Estimated by a model fitted to DFT

Task: estimate the ML-predicted r²SCAN+rVV10 result for P63/mmc Pt2Si3(10-10) on Fm-3m NdSe(100).
Answer: work of separation 1.71 J/m²

Q: What does ML-predicted r²SCAN+rVV10 give for the MgAg (110) [Pm-3m]/NbO (110) [Pm-3m] interface?
A: The work of separation is 1.61 J/m².